Estimates for ideal, clean interfaces

bcc Li(111)/rhombohedral AlF3(10-11) interface by ML-r2SCAN+rVV10 (remark: this method failed a lab check: work of separation) => work of separation W_sep 1.6 J/m2
CsCl-type PrCd(100)/hexagonal HfB2(0001) interface by ML-r2SCAN+rVV10 => work of separation W_sep 3.9 J/m2
tetragonal Pb2ZrTiO6(110) [perovskite (100)]/rhombohedral LiCoO2(10-14) interface by ML-r2SCAN+rVV10 => work of separation W_sep 2.3 J/m2
trigonal Sc2C(0001)/α-Mg3Sb2(0001) interface by ML-r2SCAN+rVV10 (remark: this method failed a lab check: work of separation) => work of separation W_sep 1.7 J/m2